crystal	method	remark	electron Schottky barrier [eV]
InAlP$_{2}$(001)/CoSn$_{2}$ interface	ML-r²SCAN with HSE06 band edges	this method failed a lab check	1.19
AlGaSb$_{2}$(001)/Mo$_{3}$Si interface	ML-r²SCAN with HSE06 band edges	this method failed a lab check	0.52